Surrogate-model predictions

ML-DFT-HSE06 predicts that the K-Mn pair (K(Al)–Mn(Al)) in rhombohedral lanthanum aluminate in R3̄c, No. 167 (remark: shallow levels aren't counted) has a transition level above valence band (-1/-2) of 2.12 eV.
surrogate DFT-HSE06 gives the N-Mn pair (N(C)–Mnᵢ) in cubic diamond (carbon) (remark: shallow levels aren't counted) a transition level below conduction band (+2/+1) of 4.26 eV.